# A fitted model's guesses for real and hypothetical materials

Cd-doped Cu at 850 K / ML-r2SCAN meta-GGA / grain boundary segregation free energy -0.49 eV